Surrogate-model predictions

* 4H-carborundum in P6$_{3}$mc, $\mathrm{Ti_{C}}$-$\mathrm{P_{C}}$ complex: estimated HSE06 binding energy (energy cost of separating the pair) for ($\mathrm{P_{C}}$–$\mathrm{Ti_{C}}$)[3+] from $\mathrm{P_{C}}$[+] + $\mathrm{Ti_{C}}$[2+] -0.48 eV
* ZB gallium(III) arsenide, $\mathrm{Te_{As}}$-$\mathrm{Hf_{Ga}}$ complex: surrogate HSE06 (remark: shallow levels aren't counted) charge-state transition level (2+/0) referenced to the VBM 1.21 eV
* monoclinic hafnium dioxide in P2$_{1}$/c, $\mathrm{Ni_{i}}$-$\mathrm{Y_{Hf}}$ complex: ML-HSE06 binding energy (energy cost of separating the pair) for Fermi level at the host's own trapped hole's level 0.43 eV
* zincblende indium(III) phosphide, $\mathrm{Mo_{i}}$ diffusion, neutral charge state: surrogate r2SCAN migration barrier 1.04 eV
* Ga2O3 in C2/m, Ba migration by the vacancy mechanism, β-phase, on Ga's site, paired with a vacancy of Ga, charge -4: estimated r2SCAN migration barrier 2.49 eV
* β-trisilicon tetranitride, $\mathrm{Sc_{i}}$ diffusion, 1+ charge state: ML-HSE06 migration barrier 0.38 eV
* wurtzite aluminium nitride in P6$_{3}$mc, $\mathrm{Ta_{Al}}$-$\mathrm{Si_{N}}$ complex: estimated HSE06 binding energy (energy cost of separating the pair) for ($\mathrm{Si_{N}}$–$\mathrm{Ta_{Al}}$)[5+] from $\mathrm{Si_{N}}$[3+] + $\mathrm{Ta_{Al}}$[2+] -1.61 eV
* alpha-Al2O3 in R-3c, Hf on Al's site next to Sn on Al's site: surrogate HSE06 binding energy (energy cost of separating the pair) for ($\mathrm{Hf_{Al}}$–$\mathrm{Sn_{Al}}$)[2-] from $\mathrm{Hf_{Al}}$[-] + $\mathrm{Sn_{Al}}$[-] 1.22 eV
* wurtzite gallium(III) nitride, $\mathrm{Se_{N}}$-$\mathrm{Ag_{Ga}}$ complex: ML-predicted HSE06 binding energy (energy cost of separating the pair) for neutral pair from neutral constituents 3.28 eV
* cubic diamond (carbon), $\mathrm{N_{C}}$-$\mathrm{Cd_{C}}$ complex: ML-HSE06 binding energy (energy cost of separating the pair) for ($\mathrm{Cd_{C}}$–$\mathrm{N_{C}}$)[-] from $\mathrm{Cd_{C}}$[2-] + $\mathrm{N_{C}}$[+] 4.73 eV
* TiN in Fm-3m, He migration by the interstitial mechanism, rock-salt: ML-predicted r2SCAN migration barrier 0.7 eV
* ceria (cerium(IV) oxide), $\mathrm{Si_{O}}$-$\mathrm{B_{Ce}}$ complex: estimated HSE06 binding energy (energy cost of separating the pair) for neutral pair from neutral constituents 4.05 eV
* zincblende aluminium arsenide, vacancy-mediated S diffusion on the As sublattice, 1- charge state: ML-predicted r2SCAN migration barrier 2.6 eV
* m-zirconium oxide, $\mathrm{Si_{Zr}}$-$\mathrm{Al_{Zr}}$ complex: estimated HSE06 binding energy (energy cost of separating the pair) for ($\mathrm{Al_{Zr}}$–$\mathrm{Si_{Zr}}$)[3-] from $\mathrm{Al_{Zr}}$[-] + $\mathrm{Si_{Zr}}$[2-] 0.14 eV
* ordered ferroelectric Hf$_{0.5}$Zr$_{0.5}$O$_{2}$, $\mathrm{Mg_{i}}$ diffusion, neutral charge state: ML-predicted HSE06 migration barrier 1.74 eV
* c-indium sesquioxide, $\mathrm{Sr_{In}}$-$\mathrm{P_{O}}$ complex: estimated HSE06 (remark: shallow levels aren't counted) charge-state transition level (2+/0) referenced to the VBM 2.24 eV
* tetragonal rutile tin(IV) oxide, complex formed by substitutional Ba on the Sn site and substitutional Re on the Sn site: estimated HSE06 binding energy (energy cost of separating the pair) for ($\mathrm{Ba_{Sn}}$–$\mathrm{Re_{Sn}}$)[+] from $\mathrm{Ba_{Sn}}$[2-] + $\mathrm{Re_{Sn}}$[3+] 2.74 eV
* sinoite (disilicon dinitride oxide), $\mathrm{W_{Si}}$-$\mathrm{B_{Si}}$ complex: ML-estimated HSE06 binding energy (energy cost of separating the pair) for E$_{F}$ at midgap 0.73 eV
* α-quartz SiO2 in P3221, Nb on Si's site next to Sc on Si's site: ML-estimated HSE06 binding energy (energy cost of separating the pair) for E$_{F}$ at the CBM -0.48 eV
* zincblende zinc(II) selenide, $\mathrm{F_{i}}$-$\mathrm{V_{Zn}}$ complex: estimated HSE06 (remark: shallow levels aren't counted) charge-state transition level (0/-) referenced to the VBM 0.48 eV
* zincblende boron monoarsenide, vacancy-mediated Hf diffusion on the B sublattice, neutral charge state: ML-predicted r2SCAN migration barrier 3.8 eV
* C-type yttrium(III) oxide, $\mathrm{N_{O}}$-$\mathrm{C_{Y}}$ complex: surrogate HSE06 (remark: shallow levels aren't counted) charge-state transition level (2-/4-) referenced to the VBM 5.11 eV
* elemental silicon-I, $\mathrm{Sc_{Si}}$-$\mathrm{Ge_{Si}}$ complex: ML-predicted HSE06 (remark: shallow levels aren't counted) charge-state transition level (0/-) referenced to the VBM 0.32 eV
* cubic gallium(III) phosphide, $\mathrm{C_{i}}$-$\mathrm{N_{P}}$ complex: surrogate HSE06 binding energy (energy cost of separating the pair) for ($\mathrm{N_{P}}$–$\mathrm{C_{i}}$)[0] from $\mathrm{N_{P}}$[0] + $\mathrm{C_{i}}$[0] 1.29 eV
* orthorhombic yttrium trifluoride, $\mathrm{Ga_{i}}$ diffusion, 3+ charge state: ML-r2SCAN migration barrier 1.58 eV
* fluorite-type calcium difluoride, $\mathrm{Bi_{i}}$ diffusion, 5+ charge state: ML-estimated HSE06 migration barrier 3.17 eV
* α-quartz germanium oxide, $\mathrm{C_{i}}$ diffusion, neutral charge state: ML-predicted r2SCAN migration barrier 2.2 eV
* zincblende Si$_{0.5}$Ge$_{0.5}$ in F-43m, $\mathrm{O_{i}}$-$\mathrm{C_{i}}$ complex, ordered alloy phase: ML-estimated HSE06 (remark: shallow levels aren't counted) charge-state transition level (+/0) referenced to the VBM 0.11 eV